# Estimates from a network trained on simulations for possibly hypothetical materials

According to ML-r2SCAN+rVV10, BaLaCuTe2Se [Cmcm] has a mh of 0.79 m_e.
At the ML-r2SCAN+rVV10 level, C7H12ClNO6 [P-1] shows a mh of 9.5 m_e.
At the ML-r2SCAN+rVV10 level, YAgTeS [No. 24] shows a mh of 0.56 m_e.
At the ML-r2SCAN level, RbPuAsO6 [Imma] shows a mh of 6.7 m_e.
At the ML-r2SCAN level, CuYbCsH4 [No. 11] shows a mh of 23.6 m_e.
According to ML-r2SCAN+rVV10, C12H8B2I2S2 [P21/c] has a mh of 3.9 m_e.
At the ML-r2SCAN+rVV10 level, NpY2Tl2S6 [No. 12] shows a mh of 2.23 m_e.
At the ML-r2SCAN+U level, FeScB2O6 [No. 148] shows a mh of 2.51 m_e.
At the ML-r2SCAN+rVV10 level, ordered HfTe0.5S1.5 [No. 164] shows a mh of 0.46 m_e.
At the ML-r2SCAN+rVV10 level, KSbSe2 [P-1] shows a mh of 1.88 m_e.
At the ML-r2SCAN+rVV10 level, Sr4SiP4 [No. 137] shows a mh of 1.14 m_e.
At the ML-r2SCAN level, ZnSrBaTeO6 [No. 216] shows a mh of 1.77 m_e.
According to ML-r2SCAN+rVV10, ScNaTe2 [No. 166] has a mh of 0.44 m_e.
According to ML-r2SCAN+U, FeZn2AlLa2O12 [No. 194] has a mh of 4.7 m_e.
According to ML-r2SCAN+rVV10, Se4H16Cd2O15S [C2/c] has a mh of 9.9 m_e.
According to ML-r2SCAN+rVV10, PON3H6 [No. 14] has a mh of 4.7 m_e.